Output of a DFT surrogate:

With ML-r²SCAN, we obtain for Al3Bi2InSc4 in P-4m2 a wavelength of the dip in R(λ) of 511 nm.
With ML-r2SCAN and r2SCAN+rVV10, we obtain for InSBr in Pnma a highest LO frequency of the IR-active modes of 332 cm⁻¹.
Calculations on Zr substituting for Tm in AgSe2Tm in P2_12_12_1 (in the growth regime where the defect forms most readily) with ML-r2SCAN with HSE06 band edges (remark: further charges may be stable) yield a formation energy E_f of the defect with charge -1 for a Fermi level at the top of the valence band of 3.02 eV.
With ML-r2SCAN with HSE06 band edges, we obtain for I substituting for Se in IrSbSe in P2_13 (in the growth regime where the defect forms most readily) (remark: further charges may be stable) a formation energy E_f of the defect with charge 0 for a Fermi level at the top of the valence band of 2.65 eV.